Machine-learning estimates, not calculations

Within surrogate HSE06, the titanium-oxygen pair (Ti_Al–O_i) in w-AlN is found to have an association energy (isolated defects minus complex) for (Ti_Al-O_i)^{2-} formed from Ti_Al^{0} + O_i^{2-} of 0.77 eV. Within estimated HSE06, the chlorine-rhenium pair (ClAs–ReGa) in zinc-blende GaAs [F-43m] is found to have an association energy (isolated defects minus complex) for (Cl_As-Re_Ga)^{2+} formed from Cl_As^{2+} + Re_Ga^{0} of 0.61 eV. The boron-gallium pair (BAl–GaAl) in corundum (Al2O3) was studied in ML-estimated HSE06, where its association energy (isolated defects minus complex) for (B_Al-Ga_Al)^{2+} formed from B_Al^{2+} + Ga_Al^{0} equals 0.12 eV. The aluminum-aluminum pair (AlGa–AlGa) in zinc-blende GaP [F-43m] was studied in ML-predicted HSE06, where its association energy (isolated defects minus complex) for neutral defects equals -0.01 eV. B on Ga's site next to Ba on Ga's site in β-Ga2O3 [C2/m] was studied in ML-estimated HSE06, where its association energy (isolated defects minus complex) for (B_Ga-Ba_Ga)^{+} formed from B_Ga^{0} + Ba_Ga^{+} equals 1.26 eV. The tungsten-manganese pair (W_In–Mn_i) in zinc-blende InP was studied in ML-HSE06, where its association energy (isolated defects minus complex) for (W_In-Mn_i)^{0} formed from W_In^{0} + Mn_i^{0} equals 0.88 eV. The sodium-phosphorus pair (NaZn–PO) in B4 ZnO was studied in ML-predicted HSE06, where its association energy (isolated defects minus complex) for (Na_Zn-P_O)^{6+} formed from Na_Zn^{-} + P_O^{3+} + 4 h⁺ equals 4.45 eV. The calcium-tin pair (CaGa–SnIn) in monoclinic InGaZnO4 [P2/m] (modeled as an ordered alloy) was studied in ML-predicted HSE06, where its association energy (isolated defects minus complex) for EF at the CBM equals 0.36 eV. A pair made of an interstitial lithium atom and an interstitial vanadium atom in diamond cubic Si was studied in ML-estimated HSE06, where its association energy (isolated defects minus complex) for EF at the VBM equals -0.48 eV. The bromine-carbon pair (BrO–CO) in B1 MgO was studied in ML-estimated HSE06, where its association energy (isolated defects minus complex) for (Br_O-C_O)^{+} formed from Br_O^{+} + C_O^{0} equals 0.73 eV. Within ML-predicted HSE06, the lithium-magnesium pair (LiBe–MgBe) in α-BeO is found to have an association energy (isolated defects minus complex) for (Li_Be-Mg_Be)^{+} formed from Li_Be^{0} + Mg_Be^{+} of 0.39 eV. Within ML-predicted HSE06, the vacancy-lithium pair (Vac_C–Li_i) in 4H-SiC is found to have an association energy (isolated defects minus complex) for (Vac_C-Li_i)^{+} formed from Vac_C^{0} + Li_i^{+} of 1.48 eV. The zinc-lithium pair (Zn_Zr–Li_i) in monoclinic ZrO2 [P21/c] was studied in ML-estimated HSE06, where its association energy (isolated defects minus complex) for (Zn_Zr-Li_i)^{2+} formed from Zn_Zr^{+} + Li_i^{+} equals 0.49 eV. The potassium-lithium pair (K_i–Li_i) in alpha-quartz SiO2 was studied in estimated HSE06, where its association energy (isolated defects minus complex) for (K_i-Li_i)^{0} formed from K_i^{-} + Li_i^{+} equals 2.09 eV. Within ML-predicted HSE06, the nitrogen-vacancy pair (NTe–VCd) in cubic CdTe is found to have an association energy (isolated defects minus complex) for (N_Te-Vac_Cd)^{-} formed from N_Te^{-} + Vac_Cd^{0} of 0.09 eV. Within estimated HSE06, Li on Zr's site next to Ta on Hf's site in HfZrO4 [Pc] (an ordered alloy) is found to have an association energy (isolated defects minus complex) for (Li_Zr-Ta_Hf)^{6-} formed from Li_Zr^{3-} + Ta_Hf^{3-} of -0.94 eV.